Surrogate-model predictions for possibly hypothetical materials (not simulated directly).

ML-r2SCAN+rVV10 run on Ba2In3Sb7Se17 (Cccm, #66) finished: compression modulus = 31.8 GPa